# Approximate values from a learned model for known or invented materials

At the ML-r2SCAN+rVV10 level, Pnma CaSnO3(010) on R-3m Sr3P2O8(0001) (remark: this method failed a lab check) shows a W_sep of 1.22 J/m^2.
According to ML-r2SCAN+rVV10, InSbS₃(001) [Pnma] grown on InSe(0001) [R3m] (remark: this method failed a lab check) has a W_sep of 0.20 J/m^2.
At the ML-r2SCAN+rVV10 level, P21/m Nb2Se3(10-1) on Pm-3m KMgF3(100) (remark: this method failed a lab check) shows a W_sep of 0.31 J/m^2.
At the ML-r2SCAN+rVV10 level, TiGe₂(010) [Fddd] grown on GeO₂(100) [P4₂/mnm] (remark: this method failed a lab check) shows a W_sep of 1.32 J/m^2.
According to ML-r2SCAN+rVV10, P21/c MoO2(10-1) on Pnma GdAlO3(100), fit 2 (remark: this method failed a lab check) has a W_sep of 2.21 J/m^2.
At the ML-r2SCAN+rVV10 level, PbZrO₃(011) [Pbam] grown on CaTe(110) [Fm-3m] (remark: this method failed a lab check) shows a W_sep of 1.01 J/m^2.
At the ML-r2SCAN+rVV10 level, AgI(110) [F-43m] grown on BaTiO₃(210) [P4mm] (remark: this method failed a lab check) shows a W_sep of 0.61 J/m^2.
According to ML-r2SCAN+rVV10, I41md NbAs(001) on Pnnm FeSe2(010), fit 2 (remark: this method failed a lab check) has a W_sep of 2.89 J/m^2.
According to ML-r2SCAN+rVV10, BN(0001) [P6₃/mmc] grown on TiC(100) [Fm-3m] (remark: this method failed a lab check) has a W_sep of 0.43 J/m^2.
At the ML-r2SCAN+rVV10 level, ZrH₂(101) [I4/mmm] grown on SiO₂(10-11) [P3₂21], coincidence cell 2 (remark: this method failed a lab check) shows a W_sep of 2.22 J/m^2.
According to ML-r2SCAN+rVV10, TiRu(100) [Pm-3m] grown on Ag₂ZnSiO₄(010) [Pc] (remark: this method failed a lab check) has a W_sep of 3.34 J/m^2.
At the ML-r2SCAN+rVV10 level, WN(10-10) [P-6m2] grown on Mg(0001) [P6₃/mmc], coincidence cell 4 (remark: this method failed a lab check) shows a W_sep of 1.70 J/m^2.
According to ML-r2SCAN+rVV10, Zr₃AlN(010) [Cmcm] grown on ZnS(0001)B [P6₃mc] [4H polytype], coincidence cell 2 (remark: this method failed a lab check) has a W_sep of 2.78 J/m^2.
According to ML-r2SCAN+rVV10, ThSe(100) [Fm-3m] grown on Bi₄Se₃(0001) [R-3m] (remark: this method failed a lab check) has a W_sep of 1.21 J/m^2.
According to ML-r2SCAN+rVV10, Nb₃Sn(110) [Pm-3n] grown on ThNiSn(110) [F-43m] (remark: this method failed a lab check) has a W_sep of 3.57 J/m^2.
According to ML-r2SCAN+rVV10, CrB(021) [Cmcm] grown on MoSi₂(001) [I4/mmm] (remark: this method failed a lab check) has a W_sep of 4.74 J/m^2.